Rough figures, taken from calculations and perturbed at random

{"compound": "4H-SiC", "system": "complex of P occupying one C site and P on the C sublattice at nearest-neighbour separation", "method": "approximate HSE06", "binding energy with pair and constituents neutral [eV]": -0.42}
{"compound": "diamond (C)", "system": "complex of arsenic substituting for carbon and a carbon atom at an interstitial site", "method": "approximate HSE06", "reaction energy gain for As_C(+1) + C_i(-1) → As_C–C_i(0) [eV]": 4.41}